Estimates, from a fitted model

Columns: ML-estimated bulk modulus B [GPa]; ML-estimated room-temperature thermal conductivity [W m⁻¹ K⁻¹]; ML-estimated coefficient of linear thermal expansion [10⁻⁶/K]
YbP3H2O8, 35.1 3.1 13.3
Li6FeS4, 45.0 2.8 19.1
CSeO4, 23.0 2.7 28.0
RhFeB14, 234 29 7.1
Na0.08Tl0.92Se, 26.1 0.36 19.3
ZnN2, 80 7.4 11.2
InFe2NiB, 166 13 12.3
MnGeC5Cl3O5, 12.4 2.5 17.2
GaAu3O6, 123 8 7.3
cubic Mn2.43Fe0.47Ca0.12Al1.9008B0.0792Si3O12 (Ia-3d), 177 4.4 5.8
P0.86Cr0.14, 74 7.7 9.8
Sr2CrRuO6, 158 3.4 10.3
LiTeHS3, 19.3 1.3 23.4
Ba2CaCu2(BiO4)2, 65 1.6 13.7
DyNiMnCo, 104 14 12.0
Li9Mo, 16.8 24 36.5
Sc0.25Tb0.75, 41.8 7.9 10.2
NiV4Au, 203 8 9.6
KZn2As2, 38.1 2.0 25.1
Sm2ZnF8, 85 1.8 13.8
Ga2SrAl2O7, 101 3.7 5.1
Ti0.28Nb0.72, 149 17 9.1
SmCo0.9Cu0.1O2.982, 180 3.8 10.0
Cd0.7Mg0.3C2, 67 6.4 12.7